Estimated by a model fitted to DFT

[estimated HSE06] ferroelectric orthorhombic HfO2, Te occupying one O site adjacent to a single Te atom replacing O: stabilization energy of the pair in Te_O(+2) + Te_O(+2) → Te_O–Te_O(+4) = 0.96 eV